Properties predicted by machine learning (not first-principles results)

We ran ML-r2SCAN with HSE06 band edges on N incorporated on the S sublattice in orthorhombic SmAgS2 [No. 62] (at the chemical potential limit most favorable to the defect) (remark: further charges may be stable) and found that its defect formation energy E^f for a mid-gap Fermi level is 2.61 eV. We ran an ML model of the study of a defect (r2SCAN+rVV10, against HSE06's band edges) on interstitial F in ZnCd3S4 [P-43m] (remark: further charges may be stable) and found that its mid-gap defect formation energy in the most favourable chemical-potential limit is 0.93 eV. When Tb incorporated on the Ca sublattice in orthorhombic CaPdP2O7 [No. 74] (at the chemical potential limit most favorable to the defect) is calculated with ML-r2SCAN with HSE06 band edges (remark: further charges may be stable), the defect formation energy E^f for a mid-gap Fermi level is 1.20 eV. When O incorporated on the Se sublattice in arsenopyrite-type FeAsSe (at the chemical potential limit most favorable to the defect) is calculated with ML-r2SCAN with HSE06 band edges (remark: further charges may be stable), the defect formation energy E^f for a mid-gap Fermi level is 2.28 eV. When interstitial H in orthorhombic HgBe2Te3 [No. 36] is calculated with an ML model of the study of a defect (r2SCAN+rVV10, against HSE06's band edges) (remark: further charges may be stable), the mid-gap defect formation energy in the most favourable chemical-potential limit is 1.65 eV. When Pd on Ga's site in CuZn2GaTe4 [I-42m] is calculated with an ML model of the study of a defect (r2SCAN, against HSE06's band edges) (remark: further charges may be stable), the mid-gap defect formation energy in the most favourable chemical-potential limit is 1.09 eV. When La incorporated on the Sr sublattice in monoclinic Sr2In2O5 [No. 12] (at the chemical potential limit most favorable to the defect) is calculated with ML-r2SCAN with HSE06 band edges (remark: further charges may be stable), the defect formation energy E^f for a mid-gap Fermi level is -0.85 eV. When Tb on Ca's site in CaHgSeS [R3m] is calculated with an ML model of the study of a defect (r2SCAN+rVV10, against HSE06's band edges) (remark: further charges may be stable), the mid-gap defect formation energy in the most favourable chemical-potential limit is 0.04 eV. We ran ML-r2SCAN+rVV10 with HSE06 band edges on Ga incorporated on the Be sublattice in tetragonal Hg4BeSe5 [No. 82] (at the chemical potential limit most favorable to the defect) (remark: further charges may be stable) and found that its defect formation energy E^f for a mid-gap Fermi level is -0.54 eV. We ran an ML model of the study of a defect (r2SCAN+rVV10, against HSE06's band edges) on interstitial H in rhombohedral ZnGe3Te4 [No. 160] (remark: further charges may be stable) and found that its mid-gap defect formation energy in the most favourable chemical-potential limit is 1.39 eV. We ran ML-r2SCAN with HSE06 band edges on interstitial O in wolframite indium niobate (at the chemical potential limit most favorable to the defect) (remark: further charges may be stable) and found that its defect formation energy E^f for a mid-gap Fermi level is 2.88 eV. We ran ML-r2SCAN with HSE06 band edges on a missing Mg atom in monoclinic Mg6Se5S [No. 12] (at the chemical potential limit most favorable to the defect) (remark: further charges may be stable) and found that its defect formation energy E^f for a mid-gap Fermi level is 0.32 eV. When Co on Zr's site in ZrO2 [P41212] is calculated with an ML model of the study of a defect (r2SCAN, against HSE06's band edges, with one trapped carrier's self-interaction removed) (remark: further charges may be stable), the mid-gap defect formation energy in the most favourable chemical-potential limit is 1.16 eV. When a Dy-on-Ag antisite in tetragonal Ag2DyAlSe4 [No. 82] (at the chemical potential limit most favorable to the defect) is calculated with ML-r2SCAN+rVV10 with HSE06 band edges (remark: further charges may be stable), the defect formation energy E^f for a mid-gap Fermi level is 2.23 eV. When a missing Ag atom in rhombohedral Cs2AgB3F12 [No. 166] (at the chemical potential limit most favorable to the defect) is calculated with ML-r2SCAN with HSE06 band edges (remark: further charges may be stable), the defect formation energy E^f for a mid-gap Fermi level is -0.73 eV. When a Se-on-Mg antisite in orthorhombic Mg2Zn3SeS4 [No. 36] (at the chemical potential limit most favorable to the defect) is calculated with ML-r2SCAN+rVV10 with HSE06 band edges (remark: further charges may be stable), the defect formation energy E^f for a mid-gap Fermi level is 1.82 eV. We ran ML-r2SCAN+rVV10 with HSE06 band edges on Al on Cd's site in KCdSb [P4/nmm] (in the growth that favours it most) (remark: further charges may be stable) and found that its defect formation energy E^f for a mid-gap Fermi level is 0.10 eV. When K incorporated on the As sublattice in hexagonal Si3Ag2As3W2Se6 [No. 174] (at the chemical potential limit most favorable to the defect) is calculated with ML-r2SCAN+rVV10 with HSE06 band edges (remark: further charges may be stable), the defect formation energy E^f for a mid-gap Fermi level is 2.80 eV. We ran ML-r2SCAN+rVV10 with HSE06 band edges on Te on Sb's site in In7Ga8SbP16 [I-42m] (in the growth that favours it most) (remark: further charges may be stable) and found that its defect formation energy E^f for a mid-gap Fermi level is 0.57 eV. When Ta incorporated on the Sc sublattice in monoclinic ScBiTe3 [No. 11] (at the chemical potential limit most favorable to the defect) is calculated with ML-r2SCAN+rVV10 with HSE06 band edges (remark: further charges may be stable), the defect formation energy E^f for a mid-gap Fermi level is 0.75 eV. We ran an ML model of the study of a defect (r2SCAN, against HSE06's band edges) on Hf incorporated on the Y sublattice in rhombohedral Y3BiO6 [No. 148] (remark: further charges may be stable) and found that its mid-gap defect formation energy in the most favourable chemical-potential limit is 1.28 eV. We ran ML-r2SCAN with HSE06 band edges on Fe on Ti's site in SrTiO3 [C2221] (in the growth that favours it most) (remark: further charges may be stable) and found that its defect formation energy E^f for a mid-gap Fermi level is 0.16 eV. When H incorporated on the Se sublattice in orthorhombic iron diselenide (FeSe2) [No. 58] (at the chemical potential limit most favorable to the defect) is calculated with ML-r2SCAN with HSE06 band edges (remark: further charges may be stable), the defect formation energy E^f for a mid-gap Fermi level is 2.52 eV. We ran ML-r2SCAN with HSE06 band edges on Mn on In's site in CuZn2InSe4 [I-42m] (in the growth that favours it most) (remark: further charges may be stable) and found that its defect formation energy E^f for a mid-gap Fermi level is 0.18 eV.